These calculated values have been blurred a little, so none is exact.

The approximate HSE functional places the Eb for Sn_Hf′′ + Ti_Hf′ → (Sn_Hf-Ti_Hf)′′′ (positive = bound) for the Ti_Hf–Sn_Hf pair in monoclinic HfO2 at -0.28 eV.
The approximate HSE number for the Eb for Ge_La′′′ + O_i′′ → (Ge_La-O_i)′′′′′ (positive = bound) of the O_i–Ge_La pair in A-La2O3 (remark: some electrons of Ge_La–O_i(-5) may be the host's own; the host may rearrange around Ge_La–O_i(-5)) is about 0.06 eV.
For the Eb for C_O^{×} + Li_i^{•} → (C_O-Li_i)^{•} (positive = bound) for the Li_i–C_O pair in monoclinic HfO2, the approximate HSE value is 0.5 eV.
In the case of the Li_Zn–In_Zn pair in zincite (ZnO) (remark: Li_Zn probably holds its hole too weakly here), the Eb for Fermi level in the middle of the gap (positive = bound) from approximate HSE is about 0.34 eV.
Within approximate r²SCAN, the Eb for Si_Al′′′ + Zr_Al′ → (Si_Al-Zr_Al)′′′′ (positive = bound) for the Zr_Al–Si_Al pair in corundum (Al2O3) (remark: some electrons of Si_Al–Zr_Al(-4) may be the host's own; some electrons of Si_Al(-3) may be the host's own) comes to 1.70 eV.
As for the N_O–C_O pair in c-In2O3 (remark: the host may rearrange around C_O(+4)), the Eb for C_O^{••••} + N_O′ → (C_O-N_O)^{•••} (positive = bound) with approximate PBE0 comes out at 3.55 eV.
The approximate HSE data give the Eb for Fermi level at the host's own trapped hole's level (positive = bound) for the Ti_Hf–N_O pair in ferroelectric orthorhombic HfO2 (remark: the host may rearrange around N_O–Ti_Hf(+5); the host may rearrange around N_O(+7); N_O(+7) may not be converged; the host may rearrange around Ti_Hf(+2)) as about 0.76 eV.
The approximate HSE result for the Eb for C_Al^{×} + v_Al′′′ → (C_Al-v_Al)′′′ (positive = bound) of the v_Al–C_Al pair in α-Al2O3 (remark: C_Al–v_Al(-3) may not be converged; v_Al can rearrange into a lower defect) is 1.3 eV.
With exchange and correlation described by approximate HSE, the Eb for Al_Zn^{•} + Cl_S^{•} → (Al_Zn-Cl_S)^{••} (positive = bound) for the Cl_S–Al_Zn pair in zinc-blende ZnS (No. 216) (remark: Al_Zn–Cl_S(+2) is lower with its parts further apart) is about -1.10 eV.
The approximate HSE Eb for Zn_Al^{×} + Zn_Al^{•} → (Zn_Al-Zn_Al)^{•} (positive = bound) for the Zn_Al–Zn_Al pair in α-Al2O3 is about 0.03 eV.
Question: For the Zn_Al–Ge_Al pair in wurtzite AlN, what is the Eb for Ge_Al^{•} + Zn_Al′ → (Ge_Al-Zn_Al)^{×} (positive = bound) in approximate PBE0? Answer: 0.4 eV.
Property: Eb for Ga_Si′ + Mg_Si^{×} → (Ga_Si-Mg_Si)′ (positive = bound); system: the Mg_Si–Ga_Si pair in 4H-SiC (No. 186); approximate r²SCAN value: about -0.02 eV.
The table lists the approximate HSE Eb for Zr_Si^{×} + v_Si^{×} + h⁺ → (Zr_Si-v_Si)^{•} (positive = bound) for the v_Si–Zr_Si pair in α-quartz SiO2 (No. 154) (remark: a lower state of Zr_Si–v_Si(+1) may be missing; Zr_Si–v_Si can rearrange into a lower defect) as 3.31 eV.
This section concerns the v_O–Ca_Ga pair in β-Ga2O3, whose Eb for Ca_Ga′ + v_O^{••} → (Ca_Ga-v_O)^{•} (positive = bound) in approximate HSE is about 0.99 eV.
